Rough figures, taken from calculations and perturbed at random.

Within approximate r2SCAN+rVV10 with HSE06 band edges, the VBO (film relative to the substrate) for SnO(001) [P4/nmm]/BaO2(001) [I4/mmm] comes to about 3.25 eV.
Applied to Al2O3(01-12) [R-3c]/Ba2ZnN2(110) [I4/mmm], approximate r2SCAN+rVV10 with HSE06 band edges gives the VBO (film relative to the substrate) as about -3.03 eV.
For the VBO (film relative to the substrate) for SiO2(001) [P4_12_12]/NaN3(01-12) [R-3m], the approximate r2SCAN+rVV10 with HSE06 band edges value is about -2.00 eV.
The value we adopt for the approximate r2SCAN+rVV10 with HSE06 band edges VBO (film relative to the substrate) of P-4m2 CdZnTe2(100) [zincblende (110)] on P-3m1 Pr2O2Se(0001) (remark: 4f levels left out) is about 0.5 eV.
Q: What is the approximate r2SCAN+rVV10 with HSE06 band edges VBO (film relative to the substrate) for Fm-3m PbTe(111) on P-3m1 Mg3Sb2(0001)? A: 0.11 eV.
At the approximate r2SCAN+rVV10 with HSE06 band edges level, the VBO (film relative to the substrate) for BaCu2S2(001) [Pnma]/CaMg2Sb2(0001) [P-3m1] is about -0.07 eV.
Entry for MgAl2O4(100) [Fd-3m]/GeTe(100) [Fm-3m]: approximate r2SCAN+rVV10 with HSE06 band edges VBO (film relative to the substrate) = about -4.1 eV.
The approximate r2SCAN+rVV10 with HSE06 band edges result for the VBO (film relative to the substrate) of Hg2GeSe4(001) [I-4]/Mg3P2(110) [Ia-3] is 0.28 eV.
The approximate r2SCAN+rVV10 with HSE06 band edges VBO (film relative to the substrate) for PbTi3O7(001) [P2_1/m]/CaF2(111) [Fm-3m] is 3.63 eV.
